a-Zr19.1Nb12.7Al5.6O31.3N31.3 by ML-r²SCAN with HSE06's shift (remark: a learned potential made the glass; this method failed a lab check) => estimated Tauc gap energy E_T 2.99 eV
a-La27.6Zr13.6O39.4N19.4 by ML-r²SCAN with HSE06's shift (remark: a learned potential made the glass; this method failed a lab check) => estimated Tauc gap energy E_T 3.15 eV
a-B31.2Sr11O57.8 by ML-r²SCAN with HSE06's shift (remark: a learned potential made the glass; this method failed a lab check) => estimated Tauc gap energy E_T 6.77 eV
a-Si24.2Mg6.8Zr4.6O64.4 by ML-r²SCAN with HSE06's shift (remark: a learned potential made the glass; this method failed a lab check) => estimated Tauc gap energy E_T 5.88 eV
a-AlSe (atomic ratio Al:Se = 33:67) by ML-r²SCAN with HSE06's shift (remark: a learned potential made the glass; this method failed a lab check) => estimated Tauc gap energy E_T 2.39 eV
amorphous Ti44Ta38Co18 oxide by ML-r²SCAN with HSE06's shift (remark: a learned potential made the glass; this method failed a lab check) => estimated Tauc gap energy E_T 4.16 eV
a-In16.4Si8.8Hf8.8La2.6O63.5 by ML-r²SCAN with HSE06's shift (remark: a learned potential made the glass; this method failed a lab check) => estimated Tauc gap energy E_T 3.88 eV
amorphous Si78Ta22 oxynitride with 17% N by ML-r²SCAN with HSE06's shift (remark: a learned potential made the glass; this method failed a lab check) => estimated Tauc gap energy E_T 4.25 eV
amorphous Si68Zr18Nb14 oxide by ML-r²SCAN with HSE06's shift (remark: a learned potential made the glass; this method failed a lab check) => estimated Tauc gap energy E_T 4.94 eV
a-Nb25.3Hf3.8O70.9 by ML-r²SCAN with HSE06's shift (remark: a learned potential made the glass; this method failed a lab check) => estimated Tauc gap energy E_T 4.19 eV
amorphous Sb22Si78 by ML-r²SCAN with HSE06's shift (remark: a learned potential made the glass; this method failed a lab check) => estimated Tauc gap energy E_T 0.93 eV
a-ZrAs (atomic ratio Zr:As = 43:57) by ML-r²SCAN with HSE06's shift (remark: a learned potential made the glass; this method failed a lab check) => estimated Tauc gap energy E_T 2.33 eV
amorphous Na40Si38Ga18Al4 oxide by ML-r²SCAN with HSE06's shift (remark: a learned potential made the glass; this method failed a lab check) => estimated Tauc gap energy E_T 4.84 eV
amorphous Se81P14Na5 oxide by ML-r²SCAN with HSE06's shift (remark: a learned potential made the glass; this method failed a lab check) => estimated Tauc gap energy E_T 4.36 eV
a-Al15.8Si13.7Ti6.5O64 by ML-r²SCAN with HSE06's shift (remark: a learned potential made the glass; this method failed a lab check) => estimated Tauc gap energy E_T 4.47 eV
a-Te13.7Sn11.3Zr8.3O66.7 by ML-r²SCAN with HSE06's shift (remark: a learned potential made the glass; this method failed a lab check) => estimated Tauc gap energy E_T 3.67 eV
amorphous La68Zr19Hf13 oxide by ML-r²SCAN with HSE06's shift (remark: a learned potential made the glass; this method failed a lab check) => estimated Tauc gap energy E_T 5.15 eV
a-TaSbSe (atomic ratio Ta:Sb:Se = 20:45:35) by ML-r²SCAN with HSE06's shift (remark: a learned potential made the glass; this method failed a lab check) => estimated Tauc gap energy E_T 1.01 eV
amorphous In44Si30W14Sn12 oxide by ML-r²SCAN with HSE06's shift (remark: a learned potential made the glass; this method failed a lab check) => estimated Tauc gap energy E_T 3.84 eV
a-Hf32.6Al4.3Mg1.9O36.7N24.5 by ML-r²SCAN with HSE06's shift (remark: a learned potential made the glass; this method failed a lab check) => estimated Tauc gap energy E_T 3.51 eV
a-AgGeSbSe (atomic ratio Ag:Ge:Sb:Se = 14:6:26:54) by ML-r²SCAN with HSE06's shift (remark: a learned potential made the glass; this method failed a lab check) => estimated Tauc gap energy E_T 1.18 eV
amorphous Ag46Se54 by ML-r²SCAN with HSE06's shift (remark: a learned potential made the glass; this method failed a lab check) => estimated Tauc gap energy E_T 0.87 eV
a-Ge26.5Al3.7Ti3.7O66 by ML-r²SCAN with HSE06's shift (remark: a learned potential made the glass; this method failed a lab check) => estimated Tauc gap energy E_T 4.85 eV
amorphous Si58P25Fe17 oxide by ML-r²SCAN with HSE06's shift (remark: a learned potential made the glass; this method failed a lab check) => estimated Tauc gap energy E_T 4.89 eV